At the ML-DFT-PBEsol level, the (110) surface plane of SrCu2In (Fm-3m) shows an electron work function of 2.78 eV.